Ag2CuPdF6 (Pmmn); ML-r²SCAN; n-type DOS effective mass 11.1 mₑ
CuRhNa2H6 (P-3m1, #164); ML-r²SCAN; me* along c 0.30 mₑ
Lu4K2Si9ON16 (Cm, #8); ML-DD-r²SCANH with spin-orbit coupling; lowest direct band-to-band transition energy minus band gap in DD-r2SCANH 0.249 eV
NiCaSr (Cmcm, #63); ML-r²SCAN; absorptive part of the interband relative permittivity at 1.5 eV 14.4
Pd4Mg2La3 (C2/m, #12); ML-r²SCAN; absorptive part of the interband relative permittivity at 1 eV 35.4
MgSiAs2 (I-42d, #122), Si on the As site (Si_As); ML-HSE06 (remark: further charges may be stable); (+1/0) charge transition level below the CBM 1.59 eV
CoFe3Ta2 (P6_3/mmc, #194); ML-r²SCAN; absorptive part of the interband relative permittivity at 2 eV 28.9
RhSi in contact with 6H-SiC(000-1); ML-r²SCAN with HSE06 band edges (remark: this method failed a lab check); Schottky barrier to the valence band 1.62 eV
Tm2GeO4 (Fd-3m, #227), at T = 300 K; ML-r²SCAN+U; κL at 100 nm grain size 3.43 W m⁻¹ K⁻¹
Hg3SnCd8Te12 (R3m, #160), at T = 300 K; ML-r²SCAN; median lifetime of heat-carrying phonons 10.9 ps
ZnTe (Fm-3m), neutral Zn vacancy; ML-r²SCAN; ΔM_tot per vacancy -0.001 μB
Sr4PCl5 (C2/m, #12); ML-r²SCAN+SOC; coefficient α of the SOC-induced valence-band spin splitting 0.0000 eV Å
GaAl4As5 (R3m); ML-HSE06; mean atomic volume 23.0 A^3/atom
amorphous Al45Y24Si19Hf12 oxynitride with 60% N; ML-r²SCAN+rVV10 (remark: a learned potential made the glass); mean number of nearest neighbours around a cation 4.75
FeBa2SO6 (C2/m, #12); ML-r²SCAN+U; magnon bandwidth W 8.1 meV
Sn4Co4GaIn9La6Ca2 (I4/mmm, #139); ML-r²SCAN; cohesive energy 3.75 eV/atom
Ba2Sc4CuSi2Pd3Pt2 (P4mm, #99); ML-r²SCAN; stiffness coefficient c12 63 GPa
OsRbFrO4 (I-4, #82); ML-r²SCAN+rVV10; ρ 5.71 g cm⁻³
Ag2SrBaSbP (C2/m, #12); ML-r²SCAN+rVV10 shifted to the HSE06 gap; predicted absorption onset energy minus bandgap 0.324 eV
Ni4Sr2GeSi (P-3m1, #164); ML-r²SCAN; absorptive part of the interband relative permittivity at 5 eV 4.62
GaCa3As3 (Pnma, #62); ML-r²SCAN; magnetic moment per atom 0.000 μ_B/atom
Pt9CuFeBe2MnTa2 (I4/mmm, #139); ML-r²SCAN; volume-normalised absorption cross-section of a small spherical particle in water over 400–700 nm 10.1 μm²/μm³
MoSe3 (Pm-3m, #221); ML-r²SCAN; logarithmic volume derivative of the magnetic moment 2.29
CoH4P2O4 (R-3, #148); ML-r²SCAN; zero-point energy correction 148 meV/atom
Cr2CuO7 (P2_1, #4); ML-r²SCAN; highest thickness coupling coefficient k_t² 2.33 %
RuRe12Ge3 (Pm-3m, #221); ML-r²SCAN; absorptive part of the interband relative permittivity at 1.25 eV 39.1
Pu3Sn5 (Cmcm); ML-r²SCAN; ρλ 31.5 ×10⁻¹⁶ Ω m²
TiAl3C2Sb2 (P3m1, #156); ML-r²SCAN; reflectance at 650 nm 54.3 %
Zn2MgBa2 (C2/m, #12); ML-r²SCAN; wavelength at the reflectance minimum 445 nm
Al10Nb3Gd3O24 (P1, #1); ML-r²SCAN; ionic dielectric constant ε_ion 10.3
PdKRbTeO5 (Pmmn, #59); ML-r²SCAN+SOC; conduction band spin-splitting energy 0.0 meV
GeS5 (Cmcm, #63); ML-rev-vdW-DF2; magnetic moment per atom 0.000 μ_B/atom